{"formula": "CsDyCdTe₃", "sg": "I4₁22", "xc": "ML-r²SCAN+rVV10", "hole eff. mass [m₀]": 0.58}
{"formula": "Gd₅Nb₄As₂IO₂₀", "sg": "P-1", "xc": "ML-DFT (r2SCAN)", "hole eff. mass [m₀]": 7.0}
{"formula": "Se13H12Br2N2OZn", "sg": "P-1", "xc": "ML-r²SCAN+rVV10", "hole eff. mass [m₀]": 4.5}
{"formula": "Rb₃Nb₂Se₁₁", "sg": "P2₁/c", "xc": "ML-r²SCAN+rVV10", "hole eff. mass [m₀]": 5.9}
{"formula": "MnZn₄Ge₁₀Se₁₃S₂", "sg": "I-4", "xc": "ML-r²SCAN+rVV10", "hole eff. mass [m₀]": 1.00}
{"formula": "AlPSe4", "sg": "P-42c", "xc": "ML-r²SCAN+rVV10", "hole eff. mass [m₀]": 1.20}
{"formula": "Ga₂VI₈", "sg": "C2/m", "xc": "ML-r²SCAN+U+rVV10", "hole eff. mass [m₀]": 9.5}
{"formula": "LiGa(CO₃)₂", "sg": "R-3", "xc": "ML-DFT (r2SCAN)", "hole eff. mass [m₀]": 3.8}